Surrogate-model predictions

ML-estimated HSE06 predicts that Cu at a site normally held by Hf adjacent to one Sr atom in place of a host Hf atom in monoclinic HfO2 (remark: shallow levels aren't counted) has a (-1/-2) level measured from the valence band maximum of 1.61 eV.